Estimates, from a fitted model

For each compound: ML-estimated enthalpy of formation ΔH_f [eV per atom]; ML-estimated Debye temperature [K]; ML-estimated highest zone-center phonon frequency [cm-1]
Br2 O3 Rb1 Si1 Y1 [P-1, triclinic] = -2.9 232 1070
Br1 F2 K1 O2 = -1.1 211 745
B3 Co5 = -0.26 588 645
Sr9Pr8O24 = -3.3 382 589
CsBBr4 = -1.2 104 636
CuPt2Se4 = -0.31 211 241
CeZnWO6 = -2.6 368 840
Al5 B2 Br3 O18 = -1.9 439 1211
RbIF2 = -2.0 155 389
Br13 Cs4 Rb1 Sn2 = -1.5 114 215
Mg0.997Bi0.003O = -3.1 929 409
Ni1 O4 Rh2 = -1.0 367 631
Cl9 K5 = -1.6 180 294
C2 Nb2 O2 = -1.4 564 938
CoCl3 = -0.9 228 382
Ho1 Rh3 = -0.56 304 231
Cl18 K2 Os3 Re1 = -0.9 149 417
Cl4 Lu1 O4 Sc3 = -3.4 317 630
Al1 Rh2 = -0.68 382 335
Cl5 Sn1 = -1.0 138 398
EuS4Sb = -1.0 217 391
Fe1 I3 = -0.30 120 214
Ge1 O8 Sn6 [P63mc, hexagonal] = -1.5 256 725
SmBr4 = -1.8 137 209
Cl6 Cs2 K1 Y1 = -2.5 179 288
Mn2 O6 S1 = -1.8 426 1254
Sb2 Sn2 Te5 [P-3m1, trigonal] = -0.24 168 155
Hg1 I8 In2 = -0.51 99.1 190
In4 Mg3 Nb6 O24 = -2.7 476 856
Os1 Te3 = -0.21 218 211
Ag3 O4 Ta1 = -1.4 195 745
RuO4 = -0.64 199 994